Wherever a method is named below, the value is a machine-learned estimate of what it would give, not a calculation or measurement. Some random noise has been added.

For reference, the surrogate HSE06 binding energy for the first-neighbour pair formed by the Pt_i defect and S at a site normally held by P in InP (F-43m) (remark: all defects neutral) is about 0.5 eV.
Based on surrogate HSE06, the neutral-pair binding energy for substitutional Cl on the O site with Y substituting for Al as its nearest neighbour in LaAlO3 is estimated at 0.2 eV.
Within the surrogate HSE06 approximation, the association energy (energy released on pairing, with all species neutral) for Y2O3 with Sr at a site normally held by Y sitting right next to the In_Y substitutional defect takes the value 0.4 eV.
In this work, the interface segregation energy (lowest-energy interface site minus semiconductor bulk site) for an interstitial Ni atom sitting between the Al film and the Si(111) surface (remark: an idealized interface) at the surrogate r2SCAN level is -1.4 eV.
The surrogate r2SCAN data give the segregation energy (dopant energy at the best interface site minus that inside the semiconductor) for the Sb-on-Si substitution at the interface of Si(111) with an overlayer of Al (remark: an idealized interface) as about -0.5 eV.
In surrogate r2SCAN, the segregation energy (negative when the best interface site is more stable than a site inside the semiconductor) associated with TaC (rock salt) on Si(110) with one Fe atom in an interstitial position at the interface (remark: an idealized interface) is -2.4 eV.
Next is the W(110)/Si-ended Ti3SiC2(0001) (312 MAX structure) boundary decorated with Cl at a coverage of 0.33 ML (remark: not checked against measurements), where surrogate r2SCAN puts the work of separation at about 1.2 J/m².
Next is a pair of adjacent defects in Al2O3 (R-3c) comprising Ba substituting for Al and the Mn interstitial, where surrogate HSE06 puts the binding energy (energy released when two neutral defects form a neutral pair) at 6.3 eV.
The surrogate HSE06 value of the neutral complex binding energy for the La monovacancy next to Ti substituting for Al in rhombohedral LaAlO3 is about 4.0 eV.
Note on a single Zn vacancy as a nearest neighbour of an extra Cl atom between lattice sites in ZnTe (F-43m) (remark: all defects neutral): defect-pair binding energy with surrogate HSE06 is 2.18 eV.
For the interfacial dopant segregation energy of Te on the Ge sublattice at the plane of contact between CaGe (CrB type) and Ge(001) (remark: an idealized interface), surrogate r2SCAN yields -2.94 eV.
The value we adopt for the surrogate HSE06 defect-defect binding energy of a pair of adjacent defects in SiGe (F-43m) comprising Al at an interstitial site and the Cu interstitial (remark: all defects neutral) is 0.5 eV.
For a system consisting of Cu(111) bonded to rutile-type RuO2(110) with F at a dose of 1.1e15 cm^-2 in between (remark: not checked against measurements), the surrogate r2SCAN interfacial work of separation is 1.0 J/m2.
Within surrogate r2SCAN, the segregation energy (final minus initial energy as the dopant leaves the semiconductor interior for the best interface site) for an extra Ta atom between lattice sites placed at the Hf (hcp)-on-Si(001) interface (remark: an idealized interface) comes to -1.9 eV.
Modelling a vacant O site immediately neighbouring Mo on the Cu sublattice in cuprite Cu2O with surrogate HSE06, one finds that the binding energy (energy released when two neutral defects form a neutral pair) is about 0.5 eV.
Entry for SiGe (F-43m) containing the Cr-on-Ge substitution and interstitial Ag as nearest neighbours: surrogate HSE06 pair binding energy (neutral charge states, negative if unbound) = 2.2 eV.
